ML estimates (not calculations)

According to ML-r²SCAN, ZrIrPtNi (P-3m1) has a compression modulus of 233 GPa. At the ML-r²SCAN level, La2CuGaS5 (Cmc21) shows a compression modulus of 72 GPa. At the ML-r²SCAN level, BiMoB2 (C2/m) shows a compression modulus of 74 GPa. According to ML-GGA-PBEsol, TiMnSbPd10 (Pmmm) has a compression modulus of 187 GPa.